Machine-learning estimates, not calculations

{"compound": "Fm-3m TiC(100) on Pnma PbBr2(001)", "method": "ML-r2SCAN+rVV10", "remark": "this method failed a lab check: work of separation", "work of separation [J/m²]": 0.4}
{"compound": "cubic Nb₃Au (111)/rhombohedral YOF (0001) interface", "method": "ML-r2SCAN+rVV10", "remark": "this method failed a lab check: work of separation", "work of separation [J/m²]": 1}
{"compound": "orthorhombic YGe (111)/tetragonal Na₄OI₂ (001) interface", "method": "ML-r2SCAN+rVV10", "remark": "this method failed a lab check: work of separation", "work of separation [J/m²]": 0.4}
{"compound": "hexagonal TiB₂ (10-12)/orthorhombic RuAs₂ (101) interface", "method": "ML-r2SCAN+rVV10", "remark": "this method failed a lab check: work of separation", "work of separation [J/m²]": 3.4}
{"compound": "cubic HfIr₃ (111)/rhombohedral Y₂C (0001) interface", "method": "ML-r2SCAN+rVV10", "work of separation [J/m²]": 3.7}
{"compound": "cubic MgS (100)/rhombohedral ZnGeO₃ (0001) interface", "method": "ML-r2SCAN+rVV10", "work of separation [J/m²]": 0.6}
{"compound": "Cmcm YSi(010) on P-6m2 TaN(10-11)", "method": "ML-r2SCAN+rVV10", "work of separation [J/m²]": 3.2}
{"compound": "trigonal Ta₂N (10-10)/cubic LaPb₃ (110) interface", "method": "ML-r2SCAN+rVV10", "work of separation [J/m²]": 2.2}
{"compound": "hexagonal Zr (0001)/trigonal Ag₂F (01-11) interface", "method": "ML-r2SCAN+rVV10", "work of separation [J/m²]": 3.7}
{"compound": "orthorhombic YGe₃ (001)/hexagonal YSi₂ (11-20) interface", "method": "ML-r2SCAN+rVV10", "work of separation [J/m²]": 1.7}
{"compound": "monoclinic Co₂Al₉ (011)/cubic YP (100) interface", "method": "ML-r2SCAN+rVV10", "work of separation [J/m²]": 1.4}
{"compound": "rhombohedral PtCoO₂ (01-12)/orthorhombic SrN₆ (113) interface", "method": "ML-r2SCAN+rVV10", "remark": "this method failed a lab check: work of separation", "work of separation [J/m²]": 0.8}